Machine-learning estimates, not calculations

Calculations on a pair made of a Be dopant on a Si site and a Ti dopant on a Hf site in hafnon (HfSiO$_4$) with ML-HSE06 (remark: shallow levels aren't counted) yield a (+1/0) CTL above the VBM of 0.56 eV.
Calculations on a pair made of an As dopant on an O site and a Sc dopant on a Sn site in alpha-SnO with ML-estimated HSE06 yield an association energy (> 0 is attractive) for As$_{O}^{-1}$ + Sc$_{Sn}^{+1}$ ⇌ (As$_{O}$–Sc$_{Sn}$)$^{0}$ of 0.56 eV.
With surrogate r2SCAN, we obtain for B$_{i}$ migration in α-quartz GeO$_2$ (+3 charge state) a migration barrier of 0.85 eV.
With ML-HSE06, we obtain for interstitial F next to interstitial Li in wurtzite GaN (P63mc) an association energy (> 0 is attractive) for F$_{i}^{+1}$ + Li$_{i}^{+1}$ ⇌ (F$_{i}$–Li$_{i}$)$^{+2}$ of 0.01 eV.
Calculations on C on O's site next to Sc on Al's site in theta-Al2O3 (C2/m) with estimated HSE06 (remark: shallow levels aren't counted) yield a (+1/0) CTL above the VBM of 2.46 eV.
Calculations on a pair made of a B dopant on a Zn site and a Si dopant on a Ga site in InGaZnO$_4$ (P2/m) (an ordered alloy) with ML-predicted HSE06 yield an association energy (> 0 is attractive) for Fermi level at the conduction band minimum of -0.1 eV.
Calculations on Ge$_{i}$ migration in bixbyite Sc$_2$O$_3$ (+4 charge state) with ML-r2SCAN yield a migration barrier of 2.09 eV.
With estimated HSE06, we obtain for Sn on Si's site next to vanadium (V, which isn't a vacancy) on Si's site in 4H-SiC (P63mc) (remark: shallow levels aren't counted) a (0/−1) CTL below the CBM of 1.11 eV.
Calculations on a pair made of a Mg dopant on a Hf site and an O interstitial in monoclinic HfO$_2$ with ML-estimated HSE06 yield an association energy (> 0 is attractive) for Mg$_{Hf}^{0}$ + O$_{i}^{+1}$ ⇌ (Mg$_{Hf}$–O$_{i}$)$^{+1}$ of 1.33 eV.
With ML-estimated HSE06, we obtain for a pair made of a Be substitutional and a Se substitutional in diamond cubic Si (Fd-3m) an association energy (> 0 is attractive) for Be$_{Si}^{-2}$ + Se$_{Si}^{+2}$ ⇌ (Be$_{Si}$–Se$_{Si}$)$^{0}$ of 2.11 eV.
With estimated HSE06, we obtain for C on O's site next to Ta on Ga's site in β-Ga2O3 (C2/m) an association energy (> 0 is attractive) for C$_{O}^{+4}$ + Ta$_{Ga}^{+2}$ ⇌ (C$_{O}$–Ta$_{Ga}$)$^{+6}$ of -2.43 eV.
Calculations on Ca migration by the vacancy mechanism in TiSi2 (Fddd) (C54, on Ti's site, paired with a vacancy of Ti) with ML-r2SCAN yield a migration barrier of 3.71 eV.
With ML-r2SCAN, we obtain for In migration by the interstitial mechanism in ZnO (P63mc) (wurtzite, charge +1) a migration barrier of 0.92 eV.
With surrogate r2SCAN, we obtain for Si$_{i}$ migration in bixbyite Y$_2$O$_3$ (+2 charge state) a migration barrier of 1.71 eV.
With ML-predicted HSE06, we obtain for Fe on Zr's site next to interstitial Cr in monoclinic ZrO2 (P21/c) an association energy (> 0 is attractive) for neutral pair from neutral constituents of 3.96 eV.
With estimated HSE06, we obtain for a pair made of a Be dopant on a Ga site and a Cd dopant on a Ga site in zinc-blende GaSb (F-43m) an association energy (> 0 is attractive) for Be$_{Ga}^{-1}$ + Cd$_{Ga}^{-1}$ ⇌ (Be$_{Ga}$–Cd$_{Ga}$)$^{-2}$ of -0.19 eV.
Calculations on a pair made of a Be substitutional and F in an interstitial position in C (Fd-3m) with surrogate HSE06 yield an association energy (> 0 is attractive) for Be$_{C}^{-1}$ + F$_{i}^{-1}$ ⇌ (Be$_{C}$–F$_{i}$)$^{-2}$ of 0.38 eV.
Calculations on K on B's site next to interstitial H in cubic BAs (F-43m) with ML-HSE06 yield an association energy (> 0 is attractive) for K$_{B}^{0}$ + H$_{i}^{0}$ ⇌ (K$_{B}$–H$_{i}$)$^{0}$ of 1.49 eV.
With ML-r2SCAN, we obtain for Mo$_{i}$ migration in zinc-blende ZnS (+4 charge state) a migration barrier of 1.54 eV.
Calculations on a pair made of an O dopant on a P site and a Sr dopant on a Ga site in zinc-blende GaP with surrogate HSE06 (remark: shallow levels aren't counted) yield a (0/−1) CTL above the VBM of 1.82 eV.
With surrogate HSE06, we obtain for a pair made of an As dopant on an O site and a Se dopant on an O site in ceria (CeO$_2$) (remark: shallow levels aren't counted) a (+5/+3) CTL above the VBM of 1.52 eV.
With estimated HSE06, we obtain for a vacancy of N next to interstitial K in Si2N2O (Cmc21) (remark: shallow levels aren't counted) a (0/−1) CTL above the VBM of 5.2 eV.
With ML-HSE06, we obtain for a pair made of a B substitutional and Be in an interstitial position in diamond-cubic Ge (remark: shallow levels aren't counted) a (+1/−1) CTL above the VBM of 0.56 eV.
With ML-HSE06, we obtain for a pair made of a Sc dopant on an Al site and a Si dopant on a N site in wurtzite AlN (remark: shallow levels aren't counted) a (+4/+3) CTL above the VBM of 0.34 eV.